Rough figures, taken from calculations and perturbed at random.

We consider the (Ga_{Si}–Ga_{Si}) defect complex in Si, for which the approximate HSE06 binding energy (positive if they attract) (Fermi level at mid-gap) is -0.6 eV.
Entry for the (C_{N}–Si_{Al}) defect complex in AlN: approximate PBE0 binding energy (positive if they attract) (C_N(+1) + Si_Al(+1) → C_N–Si_Al(+2)) = about -0.5 eV.
Modelling the (La_{Hf}–Ti_{Hf}) defect complex in tetragonal HfSiO4 (I4_1/amd) with approximate PBE0, one finds that the binding energy (positive if they attract) (La_Hf(+1) + Ti_Hf(0) → La_Hf–Ti_Hf(+1)) is 0.23 eV.
In the approximate PBE0 description of F on O's site next to Li on Ga's site in β-Ga2O3 (C2/m), the binding energy (positive if they attract) (F_O(+1) + Li_Ga(+1) → F_O–Li_Ga(+2)) is 0.79 eV.
